Estimates only: a machine-learned model predicted what each named method would give, and no value below is a calculation or measurement. Some random noise has been added.

We consider a defect pair in bixbyite Y2O3 with Be substituting for Y next to the As-on-O substitution, for which the ML-estimated HSE06 pair stabilization energy (energy saved by combining two neutral defects into a neutral complex) is 2.0 eV.
For the complex binding energy (sum of the two neutral formation energies minus that of the neutral pair) of substitutional Ru on the Ge site immediately neighbouring the H-on-O substitution in GeO2 (P3121), ML-estimated HSE06 yields about 1.4 eV.
The ML-estimated HSE06 functional places the pair binding energy (neutral charge states, negative if unbound) for a defect pair in SiO2 with the Be-on-Si substitution next to the Se_O substitutional defect at 3.80 eV.
Result for the Ni_i defect as a nearest neighbour of one Cu atom in place of a host W atom in WS2 (P63/mmc), ML-estimated HSE06 level, neutral binding energy (referenced to the two isolated neutral defects, positive if pairing is favoured): about 1.5 eV.
Estimated binding energy (neutral pair relative to its separate neutral parts, positive if bound) for interstitial Ru paired with Co at a site normally held by Ti at nearest-neighbour distance in TiO2 (I41/amd) (ML-estimated HSE06): 3.52 eV.
In the case of substitutional P on the Zn site and an extra Ni atom between lattice sites side by side in wurtzite ZnO, the defect binding energy (pair and separate parts all uncharged, positive means bound) from ML-estimated HSE06 is 1.64 eV.
The predicted neutral-pair binding energy (positive when the pair is more stable than its separate neutral parts) for the 1NN complex of Ca occupying one Zn site with the Nb_i defect in wurtzite ZnO, using ML-estimated HSE06, is 0.6 eV.
Here the pair stabilization energy (energy saved by combining two neutral defects into a neutral complex) for the nearest-neighbour configuration of the Cl-on-S substitution and Re occupying one Mo site in bulk 2H-MoS2 is given by ML-estimated HSE06 as 1.1 eV.
If you need the pair dissociation energy (energy needed to split the neutral pair into isolated neutral defects) for substitutional Cl on the Se site as a nearest neighbour of a single C atom replacing Se in monolayer WSe2, ML-estimated HSE06 gives 1.8 eV.
With exchange and correlation described by ML-estimated HSE06, the pair binding energy (energy of the isolated neutral defects minus that of the neutral pair) for Cl at a site normally held by Te and one As atom in place of a host Te atom side by side in zinc-blende ZnTe is about 1.86 eV.
We consider the V_B defect immediately neighbouring substitutional Sn on the B site in BN (P63/mmc), for which the ML-estimated HSE06 binding energy (energy released when two neutral defects form a neutral pair) is 6.6 eV.
Going by ML-estimated HSE06, the binding energy for Fe at a site normally held by In with a single B atom replacing In as its nearest neighbour in In0.5Ga0.5As, with In and Ga in alternate (001) planes (the real alloy is mostly random) (remark: all defects neutral) should be about -0.11 eV.
Within ML-estimated HSE06, the binding energy (cost of moving the two defects far apart, all species neutral) for Br occupying one C site next to the Mo interstitial in 4H-SiC comes to 1.7 eV.
Our ML-estimated HSE06 estimate of the neutral-pair binding energy (positive when the pair is more stable than its separate neutral parts) for α-Al2O3 containing the As-on-O substitution and one Li atom in place of a host Al atom as nearest neighbours is 3.1 eV.
In this work, the pair binding strength (energy by which the neutral pair lies below its separate neutral constituents) for a defect pair in CdTe with the Te monovacancy next to an extra Zn atom between lattice sites at the ML-estimated HSE06 level is 1.40 eV.
Modelling Hf occupying one Be site with the Ni_i defect as its nearest neighbour in BeO with ML-estimated HSE06, one finds that the binding energy (neutral pair relative to its separate neutral parts, positive if bound) is 0.91 eV.
The ML-estimated HSE06 number for the binding energy (separated minus paired, all defects neutral) of an extra Li atom between lattice sites as a nearest neighbour of Se at a site normally held by As in zinc-blende GaAs is 0.3 eV.
